Machine-learning estimates, not calculations

1. α-Al2O3, As_O substitutional defect as a nearest neighbour of Ti at a site normally held by Al: ML-predicted HSE06 binding energy (positive if they attract) (As_O(-1) + Ti_Al(+1) → As_O–Ti_Al(0)) 1.62 eV
2. 4H-SiC [P63mc], Pt occupying one C site as a nearest neighbour of one Ga atom in place of a host C atom: surrogate HSE06 binding energy when E_F lies at the conduction band's bottom -0.21 eV
3. polar orthorhombic HfO2, N(O) diffusing via V(O), q = 0: ML-estimated r2SCAN activation energy for migration 2.08 eV
4. fluorite CaF2, Ta(i) carrying total charge +2: surrogate r2SCAN rate-limiting migration barrier 2.23 eV
5. monoclinic Ga2O3, nearest-neighbour pair of a vacant Ga site and Mn on the Ga sublattice: surrogate HSE06 energy gain upon Mn_Ga(+1) + v_Ga(-1) → Mn_Ga–v_Ga(0) 0.78 eV
6. c-BN, Si replacing a B atom paired with a Ti atom occupying a B site: surrogate HSE06 binding energy (positive if they attract) (Fermi level at the valence band's top) -0.69 eV
7. alpha-quartz GeO2 [P3121], C in place of one O atom next to W at a Ge site: estimated HSE06 (remark: shallow levels aren't counted) transition level above valence band (0/-1) 4.82 eV
8. α-quartz SiO2, 1NN complex of interstitial Fe with the B_Si substitutional defect: ML-estimated HSE06 pair binding energy for a Fermi level at the valence band's top 1.37 eV
9. wurtzite GaN [P63mc], Y-on-Ga substitution and Sn on the Ga sublattice side by side: surrogate HSE06 stabilization energy of the pair in Sn_Ga(+1) + Y_Ga(0) → Sn_Ga–Y_Ga(+1) -0.03 eV
10. silicon, complex of Au substituting for Si and a Cu interstitial: surrogate HSE06 binding energy (positive if they attract) (Au_Si(-1) + Cu_i(0) → Au_Si–Cu_i(-1)) 1.16 eV
11. HfZrO4 [Pc], complex of F on the O site and substitutional Si on the O sublattice, an ordered alloy: ML-HSE06 energy lowering upon pairing, F_O(-1) + Si_O(-2) → F_O–Si_O(-3) 0.51 eV
12. beta-Si3N4, V_Si vacancy beside substitutional niobium on the silicon sublattice: estimated HSE06 (remark: shallow levels aren't counted) transition level below conduction band (-3/-4) 0.82 eV
13. SnO [P4/nmm], migration of interstitial La, tetragonal, charge +3: ML-estimated r2SCAN activation energy for migration 1.06 eV
14. germanium, substitutional bismuth on the germanium sublattice paired with a vacancy on the germanium site: ML-estimated HSE06 (remark: shallow levels aren't counted) transition level above valence band (0/-1) 0.18 eV
15. bixbyite Sc2O3, one Mg atom in place of a host Sc atom paired with the O vacancy at nearest-neighbour distance: surrogate HSE06 binding energy of the -1 complex 0.01 eV
16. HfSiO4 [I41/amd], lanthanum on the hafnium site next to a vacancy on the hafnium site: ML-HSE06 binding energy of the pair in charge state +1 0.93 eV
17. zinc-blende InP [F-43m], Zn on In's site next to interstitial vanadium (V, which isn't a vacancy): ML-predicted DFT-HSE06 pair binding energy for Fermi level at the conduction band minimum (isolated defects minus complex) 0.55 eV
18. wurtzite AlN, interstitial Cl next to interstitial Cl: surrogate HSE06 binding energy for E_F pinned at the conduction band's bottom 0.23 eV
19. diamond, W_C-Cl_i complex: ML-predicted HSE06 (remark: shallow levels aren't counted) E(+2/+1) − E_VBM 1.21 eV
20. CuAu-I ordered InGaAs2 [P-4m2], K_Ga substitution paired with La on the In site, an ordered alloy: ML-estimated HSE06 (remark: shallow levels aren't counted) ε(-1/-2) − E_V 0.44 eV
21. bixbyite In2O3, Li at an interstitial site and Be on the In sublattice side by side: ML-HSE06 (remark: shallow levels aren't counted) (+1/0) level measured from the valence band maximum 0.73 eV
22. cubic Y2O3 [Ia-3], Li on Y's site next to W on Y's site: ML-HSE06 binding energy (positive if they attract) (between neutral defects) 6.37 eV
23. sphalerite ZnTe, Zr on Zn's site next to interstitial K: ML-predicted HSE06 binding energy of the pair in charge state +1 0.22 eV
24. monoclinic ZrO2 [P21/c], Al at a site normally held by Zr paired with the K-on-Zr substitution at nearest-neighbour distance: ML-HSE06 stabilization energy of the pair in Al_Zr(-1) + K_Zr(-1) → Al_Zr–K_Zr(-2) 1.62 eV